To the reader: each result here is what a machine-learned model estimates the named functional would give, not a calculation or measurement. Some random noise has been added.

Here the best-site segregation energy (interface minus semiconductor interior) for an extra Sc atom between lattice sites located at the Si(001)/amorphous Ta0.6Si0.4O2.3 boundary (remark: an idealized interface; a learned potential made the glass) is given by ML-estimated r2SCAN as -3.21 eV.
The defect-defect binding energy that ML-estimated HSE06 assigns to a single Cu interstitial paired with substitutional Zr on the Ge site at nearest-neighbour distance in SiGe, ordered as zinc blende (the real alloy is random) (remark: all defects neutral) is about 1.15 eV.
With ML-estimated r2SCAN, the relaxed work of separation (impurity left on the energetically preferred surface) for TaN(001) (rock salt structure) covered first with Zr at an areal density of 5.2 nm^-2 and then with Mo(110) (remark: not checked against measurements) is about 2.1 J/m2.
Next is the Pb(001)/Ta-ended aluminium diboride-type TaB2(0001) interface after the addition of 14.1 atoms of B per square nanometre (remark: this method has passed no lab check, and failed one on pairs that react), where ML-estimated r2SCAN+rVV10 puts the interfacial work of separation at 2.2 J/m².
Modelling the Ta(110)/ZrO2(101) (tetragonal zirconia structure) interface with S at 0.89 monolayer coverage (remark: not checked against measurements) with ML-estimated r2SCAN, one finds that the relaxed separation energy per unit area is 0.0 J/m².
The ML-estimated HSE06 data give the total binding energy (fully separated minus clustered, neutral charge states throughout) for a monovacancy with four In substituted in its first shell in germanium as 4.2 eV.
Q: What is the ML-estimated r2SCAN segregation energy (final minus initial energy as the dopant leaves the semiconductor interior for the best interface site) for an extra Ru atom between lattice sites at the interface that Ge(001) forms with ZrSi2 (remark: an idealized interface)? A: about -2.8 eV.
Q: What is the ML-estimated r2SCAN+rVV10 relaxed separation energy per unit area for rock salt-type TiN(001) coated with Nb(110), with N at a coverage of 0.58 ML at the boundary (remark: this method has passed no lab check, and failed one on pairs that react)? A: 1.8 J/m².
In the ML-estimated r2SCAN description of an interface holding Cl impurities at 9.2e14 cm⁻² between In(101) and rutile-type RuO2(110) (remark: not checked against measurements), the work of separation (relaxed, with the impurity staying on whichever surface gives the lower energy) is about 1.0 J/m2.
Question: For the NiAl(110)/B-ended aluminium diboride-type ZrB2(0001) interface after the addition of 6.9e14 atoms/cm² of S (remark: this method has passed no lab check, and failed one on pairs that react), what is the relaxed separation work in ML-estimated r2SCAN+rVV10? Answer: about 0.75 J/m2.
For Au on the Te sublattice and C at a site normally held by Mo in adjacent positions in the monolayer MoTe2 lattice, we find the ML-estimated HSE06 defect binding energy (pair and separate parts all uncharged, positive means bound) to be 1.7 eV.
Modelling the SrSi/SiGe(110) interface with one N atom in place of a host Si atom (remark: an idealized interface) with ML-estimated r2SCAN, one finds that the bulk-to-interface segregation energy is -2.5 eV.
In the ML-estimated HSE06 description of the first-neighbour pair formed by Zr substituting for Ge and the Cd-on-Ge substitution in germanium, the neutral-state binding energy is 0.98 eV.
Going by ML-estimated HSE06, the neutral complex binding energy for the P-on-Zr substitution directly beside a single Na interstitial in ZrSiO4 (I41/amd) should be 3.40 eV.
Method: ML-estimated r2SCAN; property: interface segregation energy (referenced to the dopant inside the semiconductor, negative if the best interface site attracts it); structure: Ag at an interstitial site where ScGe (CrB type) meets Ge(001) (remark: an idealized interface); value: about -0.9 eV.
